These calculated values have been blurred a little, so none is exact.

Estimated trap level Et − Ev (0/−2) for the C–Hf complex (C_Al–Hf_Al) in corundum (alumina) (remark: C_Al–Hf_Al(0) has rearranged away from the named sites; C_Al–Hf_Al(-2) has rearranged away from the named sites) (approximate r²SCAN): about 5.10 eV.
Density functional theory with approximate r²SCAN puts the trap level Et − Ev (−1/−2) for the Be–vacancy complex (Be_B–V_N) in c-boron nitride (remark: Be_B–v_N(-2) has rearranged away from the named sites) at about 4.5 eV.
Here the trap level Et − Ev (+2/+1) for the F–W complex (F_O–W_Hf) in HZO (No. 7, long-range-ordered alloy) is given by approximate HSE as about 3.0 eV.
The approximate HSE trap level Et − Ev (0/−1) for the C–Ga complex (C_Si–Ga_Si) in 4H-silicon carbide is about 0.8 eV.
Checked the approximate PBE0 trap level Et − Ev (−1/−2) for the Ca–Zr complex (Ca_Al–Zr_Al) in α-alumina and got about 8.04 eV.
We consider the Sr–Ti complex (Sr_Hf–Ti_Hf) in HZO (No. 7, long-range-ordered alloy) (remark: the host may rearrange around Sr_Hf–Ti_Hf(0)), for which the approximate HSE trap level Et − Ev (0/−2) is 1.18 eV.
